Rough figures, taken from calculations and perturbed at random

Calculations on a complex of a missing S atom and Cl on the S site ($\mathrm{v_{S}}$–$\mathrm{Cl_{S}}$) in molybdenite (molybdenum disulphide) [P6$_{3}$/mmc] with approximate DFT-HSE06 yield a pairing energy for $\mathrm{Cl_{S}}^{×}$ + $\mathrm{v_{S}}$′ → ($\mathrm{Cl_{S}}$-$\mathrm{v_{S}}$)′ (energy released on pairing) of 0.79 eV.

Calculations on $\mathrm{Zn_{i}}$ migration in hexagonal lanthana (neutral charge state) with approximate DFT-r2SCAN yield an E$_{mig}$ within the (0 0 1) plane of 0.72 eV.